Learned estimates of DFT results for real and hypothetical materials (not calculations):

formula  symmetry  case  method  result
monoclinic Al13Ir4  C2/m  (11-1) facet  ML-RPBE  ΔE_N (RPBE) -0.9 eV
monoclinic Al2Ge2O7  C2/c  (20-1) facet  an ML model of the study of adsorption in HSE06+D4 (starting from r2SCAN's structures)  ΔE_ads(NH3) at the HSE06-D4 level -1.7 eV
PdSn2  I41/acd  (001) surface  ML-BEEF-vdW, on RPBE's structures  energy of adsorption Ead of hydrogen at the BEEF-vdW level 0.4 eV
orthorhombic NiAl2  Pnma  (100) facet  ML-RPBE  ΔE_H (RPBE) -0.3 eV
tetragonal CdNi2La2  P4/mbm  (110) facet  an ML model of the study of adsorption in HSE06 (starting from r2SCAN's structures)  CO adsorption energy (HSE06) -2.0 eV
TiWN2  Pmmn  (011) surface  ML-r²SCAN  O adsorption energy (r2SCAN) -2.3 eV
orthorhombic AlLuZnO4  P212121  (120) facet  an ML model of the study of adsorption in HSE06+D4 (starting from r2SCAN's structures)  ΔE_ads(OH) at the HSE06-D4 level 0.3 eV
spinel V2AlO4  Fd-3m  (001) facet  ML-r²SCAN  N adsorption energy (r2SCAN) -1.2 eV
orthorhombic Hf6Ge  Pbcm  (102) facet  ML-r²SCAN  H adsorption energy (r2SCAN) -1.3 eV
rhombohedral RuTiSi2Se6  R3  (10-11) facet  an ML model of the study of adsorption in HSE06 (starting from r2SCAN+rVV10's structures)  E_ads(O) from HSE06 0.2 eV
Sm3Pd4As4  Immm  (010) surface  an ML model of the study of adsorption in HSE06 (starting from r2SCAN+rVV10's structures)  CO adsorption energy (HSE06) -0.9 eV
rhombohedral AlAg3Ca2  R-3m  (10-14) facet  an ML model of the study of adsorption in HSE06 (starting from r2SCAN's structures)  E_ads(H) from HSE06 -0.5 eV
monoclinic Co3Na2RbSe6  P21  (101) facet  an ML model of the study of adsorption in HSE06+D4 (starting from r2SCAN's structures)  ΔE_ads(OH) at the HSE06-D4 level 0.4 eV
orthorhombic rubidium antimonide  Pmmn  (103) facet  ML-r²SCAN  H adsorption energy (r2SCAN) 0.1 eV
TiZr2  Cmcm  (131) surface  ML-RPBE  ΔE_O (RPBE) -3.3 eV
orthorhombic Sr3SO6  Cmc21  (110) facet  ML-RPBE  ΔE_N (RPBE) 2.2 eV